Estimated by a model fitted to DFT

[surrogate HSE06] ordered Hf0.5Zr0.5O2 in Pc, pair made of antisite O on the Zr sublattice and substitutional Si on the Hf site, alloy with ordered site occupancy (remark: shallow levels aren't counted): double acceptor level (-/2-) above Ev = 3.25 eV
[surrogate HSE06] hexagonal La2O3 in P-3m1, Ge on La's site next to interstitial Mn (remark: shallow levels aren't counted): triple acceptor level (2-/3-) above Ev = 4.65 eV
[estimated HSE06] diamond cubic Si in Fd-3m, As on Si's site next to interstitial Na (remark: shallow levels aren't counted): transition level (2+/0) above Ev = 0.87 eV
[ML-predicted HSE06] beta-silicon nitride in P63/m, pair made of substitutional B on the Si site and substitutional Sn on the Si site (remark: shallow levels aren't counted): transition level (-/3-) above Ev = 4.69 eV
[estimated HSE06] gallium nitride, pair made of substitutional Sr on the Ga site and an interstitial Li atom (remark: shallow levels aren't counted): donor level (+/0) above Ev = 0.33 eV
[surrogate HSE06] wurtzite AlN in P63mc, Ca on Al's site next to Mo on Al's site (remark: shallow levels aren't counted): donor level (+/0) above Ev = 2.43 eV
[estimated HSE06] 4H-silicon carbide in P63mc, pair made of substitutional F on the C site and substitutional Ga on the C site (remark: shallow levels aren't counted): acceptor level (0/-) above Ev = 3.11 eV
[surrogate HSE06] Si2N2O in Cmc21, B on Si's site next to Li on Si's site (remark: shallow levels aren't counted): acceptor level (0/-) above Ev = 1.48 eV
[ML-predicted HSE06] cubic yttrium oxide, pair made of substitutional Ge on the Y site and an interstitial Cu atom (remark: shallow levels aren't counted): triple acceptor level (2-/3-) above Ev = 5.51 eV
[surrogate HSE06] anatase titanium dioxide, pair made of substitutional Zr on the Ti site and an interstitial Cr atom (remark: shallow levels aren't counted): donor level (+/0) above Ev = 3.54 eV
[estimated HSE06] fluorite calcium fluoride, pair made of substitutional Re on the Ca site and substitutional Ti on the Ca site (remark: shallow levels aren't counted): double donor level (2+/+) above Ev = 5.76 eV
[ML-HSE06] θ-Al2O3 in C2/m, Br on O's site next to Nb on Al's site (remark: shallow levels aren't counted): donor level (+/0) above Ev = 5.4 eV
[ML-HSE06] zinc-blende GaAs in F-43m, Cl on As's site next to S on As's site (remark: shallow levels aren't counted): transition level (3+/+) above Ev = 0.61 eV
[ML-predicted HSE06] 2H-molybdenum disulfide, pair made of substitutional Ge on the Mo site and a S vacancy defect (remark: shallow levels aren't counted): acceptor level (0/-) above Ev = 0.14 eV
[ML-estimated HSE06] low quartz (silica), pair made of substitutional Cd on the Si site and substitutional N on the O site (remark: shallow levels aren't counted): acceptor level (0/-) above Ev = 2.63 eV
[surrogate HSE06] 2H-tungsten diselenide, pair made of substitutional La on the W site and a W vacancy defect (remark: shallow levels aren't counted): acceptor level (0/-) above Ev = 0.63 eV
[surrogate HSE06] o-hafnium oxide in Pca21, pair made of substitutional S on the O site and an interstitial F atom (remark: shallow levels aren't counted): triple acceptor level (2-/3-) above Ev = 5.93 eV
[ML-estimated HSE06] zircon-type hafnium silicate, pair made of substitutional Br on the O site and a Si vacancy defect (remark: shallow levels aren't counted): donor level (+/0) above Ev = 2.08 eV
[ML-predicted HSE06] MgO in Fm-3m, Hf on Mg's site next to a vacancy of O (remark: shallow levels aren't counted): acceptor level (0/-) above Ev = 6.46 eV
[surrogate HSE06] tetragonal strontium titanate, pair made of substitutional Mg on the Sr site and substitutional N on the O site (remark: shallow levels aren't counted): triple donor level (3+/2+) above Ev = 1.64 eV
[surrogate HSE06] monoclinic zirconia in P21/c, pair made of substitutional W on the Zr site and substitutional Y on the Zr site (remark: shallow levels aren't counted): acceptor level (0/-) above Ev = 3.74 eV
[ML-predicted HSE06] zircon-type ZrSiO4, pair made of substitutional Sc on the Si site and a Zr vacancy defect (remark: shallow levels aren't counted): double donor level (2+/+) above Ev = 0.27 eV
[ML-estimated HSE06] tetragonal rutile tin dioxide, pair made of an O vacancy defect and an interstitial Co atom (remark: shallow levels aren't counted): transition level (5+/4+) above Ev = 0.05 eV
[surrogate HSE06] 2H-tungsten disulfide, pair made of an interstitial Co atom and an interstitial Cu atom (remark: shallow levels aren't counted): double donor level (2+/+) above Ev = 0.75 eV
[ML-predicted HSE06] α-beryllium oxide, pair made of substitutional Hf on the Be site and an interstitial F atom (remark: shallow levels aren't counted): transition level (+/-) above Ev = 7.09 eV
[surrogate HSE06] germanium, pair made of Ba on a lattice site and Cl on a lattice site (remark: shallow levels aren't counted): transition level (+/-) above Ev = 0.64 eV
[estimated HSE06] zinc-blende boron nitride, pair made of substitutional Mo on the B site and substitutional O on the N site (remark: shallow levels aren't counted): donor level (+/0) above Ev = 3.61 eV